According to ML-r2SCAN+rVV10, Cs6Rb4Np3ScSe6S11 [P2] has an estimated bandgap energy of 0.54 eV. According to ML-r2SCAN+rVV10, monolayer TiS3 contacted by Pd (110) has a work per unit area to rigidly separate the interface of 1.84 J/m^2. According to ML-r²SCAN, the (010) surface of Ti5AgSeS6 [Pmc21] has an electron work function of 4.59 eV. According to ML-r²SCAN, Zn4Fe5Ni6Sb5O30 [C222_1] has a static εr of 13.0. According to ML-r²SCAN, Ca2MgO3 [Cmc2_1] (at T = 300 K) has a lattice contribution to thermal conductivity in the isotopically pure limit of 14.7 W/m·K. At the ML-r2SCAN+rVV10 with HSE06 band edges level, Pm-3m SrTiO3(110) on Pmc21 AlGaN2(100) [wurtzite (11-20)] shows a valence-band edge of SrTiO3 above that of AlGaN2 of -1.39 eV. At the ML-HSE level, a (301)-oriented GdZr3NbSi7N16 surface [P2_1] (from the bulk band edges) shows an IP of 5.97 eV. At the ML-r2SCAN+rVV10 level, an AlN (11-20) [P6_3mc]/ZnAl2S4 (110) [Fd-3m] stack (remark: this method failed a lab check) shows a work of separation (WoS) of 0.76 J/m^2.